Output of a DFT surrogate (not calculations):

We ran ML-HSE06 with spin–orbit coupling on Si0.96875Sn0.03125/Si0.3125Ge0.6875 on GaAs(110) (remark: this method failed a lab check) and found that its E_c(Si₀.₃₁₂₅Ge₀.₆₈₇₅) - E_c(Si₀.₉₆₈₇₅Sn₀.₀₃₁₂₅) is 0.4 eV.
When tetragonal Ni₂CaO₂ (I4₁/amd, #141) is calculated with ML-r2SCAN meta-GGA, the formation energy from the elements is -1.5 eV/atom.
We ran ML-HSE06 with spin–orbit coupling on AlₓGa₁₋ₓSb (x = 0.625)/InₓGa₁₋ₓSb (x = 0.0625), (001) orientation, at the in-plane lattice constant of AlSb (remark: this method failed a lab check) and found that its E_v(Al₀.₆₂₅Ga₀.₃₇₅Sb) - E_v(In₀.₀₆₂₅Ga₀.₉₃₇₅Sb) is -0.3 eV.
When orthorhombic Ag₅Ca₂Ge₅ (Pmmm, #47) is calculated with ML-r2SCAN meta-GGA, the predicted band gap is 0.0 eV.
When the (112̄3) facet of rhombohedral CaCdTe₂ (R3m, #160) is calculated with ML-r2SCAN+rVV10, the surface energy γ is 0.5 J/m2.
When a-Bi₂O₃-Nb₂O₅-TeO₂ (31.9 mol% TeO₂ and 22.7 mol% Nb₂O₅, balance Bi₂O₃) is calculated with ML-r2SCAN+rVV10 (remark: a learned potential made the glass), the dens. is 6.9 g/cm³.
When a-Ge₁₉Sb₉Te₇₂ is calculated with ML-r2SCAN+rVV10 (remark: a learned potential made the glass), the formation energy relative to the pure elements is 0.1 eV/atom.
We ran ML-r2SCAN meta-GGA on tetragonal Ni₃Ge₂AsPd₆ (P4/mmm, #123) and found that its predicted band gap is 0.0 eV.
When Ga-site vanadium in cubic GaP (F4̄3m, #216) is calculated with ML-DD-RSH-CAM (remark: further charges may be stable), the (+/0) defect level above the top of the valence band is 0.0 eV.
We ran ML-HSE06 with spin–orbit coupling on In₀.₀₆₂₅Ga₀.₉₃₇₅P₀.₇₅Sb₀.₂₅/In₀.₆₂₅Al₀.₁₂₅Ga₀.₂₅As₀.₅P₀.₅, (110) orientation, at the in-plane lattice constant of GaAs (remark: this method failed a lab check) and found that its E_c(In₀.₆₂₅Al₀.₁₂₅Ga₀.₂₅As₀.₅P₀.₅) - E_c(In₀.₀₆₂₅Ga₀.₉₃₇₅P₀.₇₅Sb₀.₂₅) is -0.3 eV.
We ran ML-HSE06 hybrid DFT on Be-site Al (AlBe) in monoclinic ordered BeSiAs₀.₅P₁.₅ (C2, #5) (remark: further charges may be stable) and found that its (+/0) defect level above the top of the valence band is 1.6 eV.
We ran ML-r2SCAN meta-GGA on the (011) surface of BaAlO(BO3) (Cccm) and found that its valence band maximum below the vacuum level is 5.8 eV.
When tin dissolved at low concentration in hexagonal Ru (P6₃/mmc, #194) is calculated with ML-r2SCAN meta-GGA, the enthalpy of dissolution of the solute from its elemental form is 0.8 eV.
We ran ML-r2SCAN meta-GGA on tetragonal Cu₄Ni₂Sc (I4/mmm, #139) and found that its predicted band gap is 0.0 eV.
We ran ML-r2SCAN+rVV10 on amorphous Ta60Bi21Si19 oxide (remark: a learned potential made the glass) and found that its formation energy relative to the pure elements is -2.8 eV/atom.
When InₓAl₁₋ₓP (x = 0.375)/GaAs₁₋ₓSbₓ (x = 0.5), (001) orientation, at the in-plane lattice constant of InP is calculated with ML-HSE06 with spin–orbit coupling (remark: this method failed a lab check), the E_v(In₀.₃₇₅Al₀.₆₂₅P) - E_v(GaAs₀.₅Sb₀.₅) is -0.9 eV.